Formula	Space group	Functional	Reflectance at 650 nm [%]
Mn₃₃Al₆V₃In₂Ga₄	Pca2₁, #29	ML-DFT (r2SCAN)	53